Estimated by a model fitted to DFT

Calculations on a Mn–Ta defect pair (Mn_Al–Ta_Al) in 2H-aluminum nitride with ML-estimated HSE06 hybrid DFT (remark: shallow levels aren't counted) yield an acceptor level (-/0) above Ev of 4.9 eV.

Calculations on a S–Cr defect pair (S_O–Cr_i) in α-quartz silica (P3221, no. 154) with ML-estimated HSE06 hybrid DFT (remark: shallow levels aren't counted) yield an acceptor level (-/0) above Ev of 7.11 eV.

Calculations on Sn on La's site next to interstitial H in hexagonal La2O3 (P-3m1) with ML-predicted HSE06 hybrid DFT (remark: shallow levels aren't counted) yield a transition level (2-/0) above Ev of 3.92 eV.

With ML-predicted HSE06 hybrid DFT, we obtain for an Au–B defect pair (Au_C–B_Si) in 4H-silicon carbide (remark: shallow levels aren't counted) a double acceptor level (2-/-) above Ev of 2.29 eV.

With estimated HSE06 hybrid DFT, we obtain for a B–I defect pair (B_Hf–I_O) in monoclinic hafnium oxide (P21/c, no. 14) (remark: shallow levels aren't counted) a transition level (4+/6+) above Ev of 0.53 eV.

Calculations on a Fe–Nb defect pair (Fe_Zr–Nb_Zr) in m-zirconia with ML-estimated HSE06 hybrid DFT (remark: shallow levels aren't counted) yield a double donor level (+/2+) above Ev of 0.71 eV.

Calculations on an I–Li defect pair (I_O–Li_Zr) in ordered Hf0.5Zr0.5O2 (Pc, no. 7) (an ordered alloy) with surrogate HSE06 hybrid DFT (remark: shallow levels aren't counted) yield a triple donor level (2+/3+) above Ev of 0.86 eV.

Calculations on a Sn–vacancy defect pair (Sn_Si–V_Si) in beta-silicon nitride with ML-estimated HSE06 hybrid DFT (remark: shallow levels aren't counted) yield a transition level (4-/3-) above Ev of 3.3 eV.

Calculations on a Na–Sn defect pair (Na_Zn–Sn_Zn) in sphalerite (zinc sulfide) with surrogate HSE06 hybrid DFT (remark: shallow levels aren't counted) yield a transition level (-/+) above Ev of 2.34 eV.

Calculations on a C–Nb defect pair (C_B–Nb_B) in hexagonal boron nitride with ML-predicted HSE06 hybrid DFT (remark: shallow levels aren't counted) yield a donor level (0/+) above Ev of 3.54 eV.

With ML-predicted HSE06 hybrid DFT, we obtain for a Ga–O defect pair (Ga_O–O_i) in cubic yttrium oxide (remark: shallow levels aren't counted) a transition level (3+/5+) above Ev of 0.57 eV.